Machine-learning estimates, not calculations

ML-predicted r2SCAN+rVV10 gives cubic Mo3Al2C(100) deposited on cubic Tl2PtCl6(100) (remark: this method failed a lab check: work of separation) an ideal work of separation (W_sep) of 0.96 J/m2. ML-predicted r2SCAN+rVV10 gives hexagonal YSi2(10-10) deposited on cubic InP(100) (remark: this method failed a lab check: work of separation) an ideal work of separation (W_sep) of 1.95 J/m2. ML-predicted r2SCAN+rVV10 predicts that TaN(10-10) (P-62m) deposited on cubic ScB12(110) has an ideal work of separation (W_sep) of 4.16 J/m2. ML-predicted r2SCAN+rVV10 gives the RuAl(110)/Ti2N(110) (anti-rutile type) interface (remark: this method has passed no lab check, and failed one on pairs that react) a separation work of 3.63 J/m2. ML-predicted r2SCAN+rVV10 gives hexagonal VP(10-10) deposited on orthorhombic YSi(010) an ideal work of separation (W_sep) of 2 J/m2. ML-predicted r2SCAN+rVV10 gives cubic TiC(100) deposited on cubic YPt3(100) an ideal work of separation (W_sep) of 3.22 J/m2. ML-predicted r2SCAN+rVV10 predicts that orthorhombic Rb2P3(111) deposited on rhombohedral RbSmSe2(0001) has an ideal work of separation (W_sep) of 0.24 J/m2. ML-predicted r2SCAN+rVV10 gives Pm-3m VIr3(111) on P-3c1 Mg4Nb2O9(0001) (remark: this method failed a lab check: work of separation) an ideal work of separation (W_sep) of 0.95 J/m2. ML-predicted r2SCAN+rVV10 gives Fm-3m ErSb(100) on I4/mmm Ba2PbO4(001) (remark: this method failed a lab check: work of separation) an ideal work of separation (W_sep) of 1.63 J/m2. ML-predicted r2SCAN+rVV10 predicts that orthorhombic BaPdS2(010) deposited on orthorhombic BaSiO3(001) has an ideal work of separation (W_sep) of 0.81 J/m2. ML-predicted r2SCAN+rVV10 gives tetragonal CaZnF4(001) deposited on cubic Cs2ZrCl6(100) an ideal work of separation (W_sep) of 0.24 J/m2. ML-predicted r2SCAN+rVV10 gives cubic ThGe(100) deposited on tetragonal TaRu(101) an ideal work of separation (W_sep) of 3.13 J/m2. ML-predicted r2SCAN+rVV10 gives tetragonal Nb4N5(001) deposited on tetragonal WSi2(001) an ideal work of separation (W_sep) of 2.41 J/m2. ML-predicted r2SCAN+rVV10 gives P6222 NbSi2(10-10) on P63/mmc Ti(10-10) an ideal work of separation (W_sep) of 4.93 J/m2. ML-predicted r2SCAN+rVV10 predicts that cubic Al(100) deposited on cubic Fe3Si(111) has an ideal work of separation (W_sep) of 3.44 J/m2. ML-predicted r2SCAN+rVV10 gives hexagonal Ti5Si3(10-11) deposited on orthorhombic Nb5B6(010) an ideal work of separation (W_sep) of 4.69 J/m2. ML-predicted r2SCAN+rVV10 predicts that hexagonal Mo2GaC(10-10) deposited on SiC(110) (F-43m) (remark: this method failed a lab check: work of separation) has an ideal work of separation (W_sep) of 2.23 J/m2. ML-predicted r2SCAN+rVV10 predicts that cubic HoHg(111) deposited on orthorhombic Pd3S(001) has an ideal work of separation (W_sep) of 3.69 J/m2. ML-predicted r2SCAN+rVV10 predicts that Pnma LaCrO3(100) on Fm-3m CaF2(110) has an ideal work of separation (W_sep) of 1.18 J/m2. ML-predicted r2SCAN+rVV10 predicts that I41/amd Sn(110) on Fm-3m YH2(111) has an ideal work of separation (W_sep) of 1.37 J/m2. ML-predicted r2SCAN+rVV10 gives tetragonal TaNi2(110) deposited on cubic DyH2(110) an ideal work of separation (W_sep) of 2.51 J/m2. ML-predicted r2SCAN+rVV10 gives tetragonal Ta2Si(101) deposited on cubic LuPd(100) an ideal work of separation (W_sep) of 3.26 J/m2. ML-predicted r2SCAN+rVV10 predicts that Fm-3m Cu(110) on R-3m CsICl2(11-20) (remark: this method failed a lab check: work of separation) has an ideal work of separation (W_sep) of 1.47 J/m2. ML-predicted r2SCAN+rVV10 gives hexagonal Ru(10-10) deposited on orthorhombic Ag5SbS4(010) (remark: this method failed a lab check: work of separation) an ideal work of separation (W_sep) of 2.76 J/m2.